Surrogate-model predictions

With ML-DFT-HSE06, we obtain for a Zr_Al-As_O pair in alpha-Al2O3 (remark: shallow levels aren't counted) a trap level Et − Ev (+3/+2) of 1.34 eV.
With surrogate DFT-HSE06, we obtain for a W_Hf-Sr_Hf pair in HfO2 (Pca2_1, No. 29) (remark: shallow levels aren't counted) a trap level Et − Ev (-1/-2) of 3.91 eV.
With surrogate DFT-HSE06, we obtain for Al on Si's site next to Cu on Si's site in alpha-quartz SiO2 (P3221) (remark: shallow levels aren't counted) a trap level Et − Ev (-1/-2) of 2.76 eV.